A fitted model's guesses for real and hypothetical materials.

Calculations on AuNiGaAl (No. 216) with ML-r²SCAN yield a formation energy from the elements of -0.31 eV/atom.
Calculations on HoMgAl3Ga5 (No. 160) with ML-r²SCAN yield a formation energy from the elements of -0.20 eV/atom.
Calculations on In2Bi7ClO6F14 (No. 59) with ML-r2SCAN+rVV10 yield a formation energy from the elements of -2.28 eV/atom.
Calculations on Cs2ZnTiO4 (P21) with ML-r2SCAN+D4 yield a formation energy from the elements of -2.40 eV/atom.
With ML-r²SCAN, we obtain for CdSnO3 (No. 2) a formation energy from the elements of -1.60 eV/atom.
With ML-GGA-PBEsol, we obtain for LaH3 (No. 12) a formation energy from the elements of -0.60 eV/atom.
Calculations on Rb2TiSi4Se2S7 (No. 13) with ML-r2SCAN+rVV10 yield a formation energy from the elements of -1.04 eV/atom.
With ML-r²SCAN, we obtain for LiSc4Zn5 (No. 12) a formation energy from the elements of -0.31 eV/atom.
With ML-r2SCAN+U, we obtain for Ti4Zn12Cr2O21 (No. 6) a formation energy from the elements of -2.15 eV/atom.
Calculations on LiBi2Se4 (No. 227) with ML-r2SCAN+rVV10 yield a formation energy from the elements of -0.49 eV/atom.
With ML-r²SCAN, we obtain for Ta3Co3YSiP (No. 19) a formation energy from the elements of -0.62 eV/atom.
Calculations on Ti15Mn11FeRh9 (No. 193) with ML-r²SCAN yield a formation energy from the elements of -0.47 eV/atom.
Calculations on Ba3RuO5 (No. 87) with ML-r²SCAN yield a formation energy from the elements of -2.37 eV/atom.
Calculations on Fr2NbF7 (No. 15) with ML-r²SCAN yield a formation energy from the elements of -3.34 eV/atom.
With ML-r2SCAN+U, we obtain for BaAl8V4O17 (No. 194) a formation energy from the elements of -3.07 eV/atom.
Calculations on Sr6Ni3Sn8N4 (No. 10) with ML-r²SCAN yield a formation energy from the elements of -0.58 eV/atom.
Calculations on Zr11V36Cr3Pt2 (No. 47) with ML-r²SCAN yield a formation energy from the elements of -0.05 eV/atom.
With ML-r²SCAN, we obtain for Y2HfCu (Pnma) a formation energy from the elements of -0.04 eV/atom.
With ML-r2SCAN+rVV10, we obtain for Ag2ZnP2S6 (No. 15) a formation energy from the elements of -0.40 eV/atom.
Calculations on AlIr2W2O8 (No. 147) with ML-r²SCAN yield a formation energy from the elements of -1.83 eV/atom.
With ML-r2SCAN+U, we obtain for Ca2Co(SO3)3 (No. 2) a formation energy from the elements of -2.07 eV/atom.
Calculations on NaLa2TiAg3F14 (No. 216) with ML-r²SCAN yield a formation energy from the elements of -3.20 eV/atom.
With ML-r²SCAN, we obtain for Ta7Mo2Ga3 (No. 131) a formation energy from the elements of -0.17 eV/atom.
With ML-r²SCAN, we obtain for Co2Te3 (C2/c) a formation energy from the elements of -0.06 eV/atom.